Neural-network predictions for possibly hypothetical materials

Calculations on the C1 P6 Si4 Y2 (110) surface (P2₁/c) (from the bulk band edges) with ML-hybrid DFT (HSE06) yield an IP of 5.37 eV. With ML-r2SCAN with HSE06 band edges, we obtain for an arsenic-on-gallium antisite (As_Ga) in luzonite-type InGa₃As₄ (in the growth limit that most favours this defect) (remark: further charges may be stable) a formation energy ΔE_f with the Fermi level at the center of the bandgap of 1.35 eV. Calculations on Mn2Al9Fe7Ni7Au14 (R3m) with ML-DFT (r2SCAN) yield an estimated E_g of 0.00 eV. With ML-DFT (r2SCAN), we obtain for a dilute Pd dopant in Nb (columbium) (P6/mmm) a dissolution energy from the elemental solute of -0.75 eV. With ML-r2SCAN and r2SCAN+rVV10, we obtain for BaAg2GeTe2Se2 (C2) a low-frequency dielectric constant of 14.6. With ML-r2SCAN with HSE06 band edges, we obtain for chlorine substituting for oxygen (Cl_O) in fresnoite (Ba₂TiSi₂O₈) (remark: further charges may be stable) a (+/0) charge transition level above the VBM of 4.18 eV. Calculations on Ibam SiS2(010) on R-3c TeO3(11-20) with ML-r2SCAN+rVV10 with HSE06 band edges yield a valence band lineup (SiS₂ measured from TeO₃) of 2.58 eV. Calculations on amorphous SiBNH (atomic ratio Si:B:N:H = 17:26:52:5, mass density 2.639 g cm⁻³) with ML-DFT (r2SCAN) (remark: a learned potential made the glass) yield a static relative permittivity ε_r of 7.28. With ML-r2SCAN+rVV10, we obtain for amorphous B₀.₅₉Mg₀.₄₁Ox (remark: a learned potential made the glass) a ρ of 2.48 g/cm^3. With an ML model of a dielectric-dependent hybrid + spin-orbit coupling, we obtain for the lanthanum aluminate/sodium antimonate heterojunction, (001) orientation, at the in-plane lattice constant of Sr₀.₅Pb₀.₅Zr₀.₇₅Ti₀.₂₅O₃ (remark: this method failed a lab check) a conduction band lineup (NaSbO₃ measured from LaAlO₃) of -3.04 eV. Calculations on hexagonal carbon(0001) on a grossite calcium dialuminate (11-1) substrate with ML-r2SCAN+rVV10 with HSE06 band edges (remark: this method failed a lab check) yield an n-type barrier height of 3.17 eV. Calculations on hexagonal lanthanum fluoride selenide (0001)/trigonal calcium iodide (0001) with ML-r2SCAN+rVV10 with HSE06 band edges yield a valence band lineup (LaSeF measured from CaI₂) of 2.36 eV. With ML-r2SCAN+rVV10, we obtain for the Cu1 Pd1 Te4 (100) surface (P2/m) a work function Φ of 4.98 eV. Calculations on interstitial H in Fe2WO6 (P212121) with ML-r2SCAN with HSE06 band edges (remark: further charges may be stable) yield a (+/0) charge transition level above the VBM of 3.09 eV. Calculations on pyrite-type copper disulfide (100) on a tetragonal Ba₂HfS₄(001) substrate with ML-r2SCAN+rVV10 with HSE06 band edges (remark: this method failed a lab check) yield an n-type barrier height of 0.96 eV. With ML-hybrid DFT (HSE06), we obtain for Zn2SiTe4 (I-4) an estimated E_g of 1.62 eV. With ML-r2SCAN with HSE06 band edges, we obtain for a Mo₃Ge contact to boron phosphide (001) (remark: this method failed a lab check) an n-type barrier height of 1.18 eV. Calculations on Hf4As4Au2O15 (R3) with ML-DFT (r2SCAN) yield a bulk elastic modulus of 57 GPa. With ML-r2SCAN with HSE06 band edges, we obtain for an oxygen-site vacancy (V_O) in Ga2 K1 O6 Ta1 (Pmn2₁) (in the growth limit that most favours this defect) (remark: further charges may be stable) a formation energy ΔE_f with the Fermi level at the center of the bandgap of 0.02 eV. Calculations on Fm-3m NbN(100) on Fm-3m PbPo(111) with ML-r2SCAN+rVV10 with HSE06 band edges (remark: this method failed a lab check) yield an n-type barrier height of -0.61 eV. Calculations on the Ba1 O9 Sc1 Si3 Tl1 (010) surface (Cc) with ML-DFT (r2SCAN) yield a surface energy per unit area of 0.97 J/m². With ML-DFT (r2SCAN), we obtain for the Al1 Cr2 N3 (121) surface (Pm) (from the bulk band edges) an IP of 4.47 eV. With ML-DFT (r2SCAN), we obtain for Pt1 Sn2 (P2₁/c) a bulk elastic modulus of 99 GPa. Calculations on Ga1 Ru4 V3 (Pmmm) with ML-DFT (r2SCAN) yield a bulk elastic modulus of 252 GPa.